Estimated by a model fitted to DFT

compound	method	remark	interfacial work of separation [J m-2]
I4/mcm CuAl2(110) on Pmmn Cu3Sn(001)	ML-predicted r2SCAN+rVV10	-	2.1
CuAu(101) on YB-ended YB2(11−21) (aluminium diboride structure)	ML-predicted r2SCAN+rVV10	this method has passed no lab check, and failed one on pairs that react	2.5
ScSb(100) [Fm-3m] on an YSi<sub>2</sub>(001) [I4<sub>1</sub>/amd] substrate	ML-predicted r2SCAN+rVV10	-	1.2
Na(110) on an YB-terminated YB<sub>2</sub>(11−21) substrate	ML-predicted r2SCAN+rVV10	this method has passed no lab check, and failed one on pairs that react	0.9
Gd<sub>2</sub>Ti<sub>2</sub>O<sub>7</sub>(100) [Fd-3m] on a PtS(101) [P4<sub>2</sub>/mmc] substrate	ML-predicted r2SCAN+rVV10	-	1.4
PrMg<sub>2</sub>(111) [Fd-3m] on a Mg(10-11) [P6<sub>3</sub>/mmc] substrate	ML-predicted r2SCAN+rVV10	-	1.6
V<sub>2</sub>AlC(10-10) [P6<sub>3</sub>/mmc] on a Hf<sub>2</sub>S(0001) [P6<sub>3</sub>/mmc] substrate	ML-predicted r2SCAN+rVV10	-	2.9
CoGe<sub>2</sub>(110) [Cmce] on a ZnCN<sub>2</sub>(110) [I-42d] substrate	ML-predicted r2SCAN+rVV10	this method failed a lab check: work of separation	0.8
SrZrO<sub>3</sub>(110) [Pm-3m] on a KAgO(110) [I4/mmm] substrate	ML-predicted r2SCAN+rVV10	-	0.6
Ti<sub>5</sub>Te<sub>4</sub>(100) [I4/m] on an In(101) [I4/mmm] substrate	ML-predicted r2SCAN+rVV10	-	0.5
In(101) [I4/mmm] on a Ta<sub>2</sub>Se(001) [P4/nmm] substrate	ML-predicted r2SCAN+rVV10	-	0.5
Li(110) on a La<sub>2</sub>SiO<sub>5</sub>(−101) substrate	ML-predicted r2SCAN+rVV10	this method failed a lab check: a work of adhesion's change between two substrates	0.9
Pm-3n W(110) on Pnma HfSi(001)	ML-predicted r2SCAN+rVV10	-	4.4
Cr<sub>5</sub>B<sub>3</sub>(112) [I4/mcm] on an Ag<sub>2</sub>BaS<sub>2</sub>(0001) [P-3m1] substrate	ML-predicted r2SCAN+rVV10	this method failed a lab check: work of separation	2.1
AlB<sub>2</sub>(0001) [P6/mmm] on a LiO(11-20) [P6<sub>3</sub>/mmc] substrate	ML-predicted r2SCAN+rVV10	this method failed a lab check: work of separation	5.3
TaAs(001) [I4<sub>1</sub>md] on a TiSi<sub>2</sub>(001) [Cmcm] substrate	ML-predicted r2SCAN+rVV10	-	3.8
Co<sub>2</sub>Si(001) [Pnma] on an In(101) [I4/mmm] substrate	ML-predicted r2SCAN+rVV10	-	2.4
TiPtSn(110) [F-43m] on a BeO(10-10) [P6<sub>3</sub>mc] substrate	ML-predicted r2SCAN+rVV10	-	1.3
IrF<sub>3</sub>(10-14) [R-3c] on a KZnF<sub>3</sub>(110) [Pm-3m] substrate	ML-predicted r2SCAN+rVV10	-	1.8
NbB<sub>2</sub>(0001) [P6/mmm] on a LuIr<sub>2</sub>(111) [Fd-3m] substrate	ML-predicted r2SCAN+rVV10	-	6.1
SrIn<sub>2</sub>O<sub>4</sub>(001) [Pnma] on a Th<sub>3</sub>N<sub>4</sub>(0001) [R-3m] substrate	ML-predicted r2SCAN+rVV10	-	1.5
W<sub>2</sub>C(010) [Pbcn] on a Co(111) [Fm-3m] substrate	ML-predicted r2SCAN+rVV10	-	4.9
Fddd Ag2SeO4(111) on P63/mmc InSe(0001)	ML-predicted r2SCAN+rVV10	-	0.4
R-3m MoB2(10-11) on Pnma Rb2ZnCl4(011)	ML-predicted r2SCAN+rVV10	this method failed a lab check: work of separation	0.7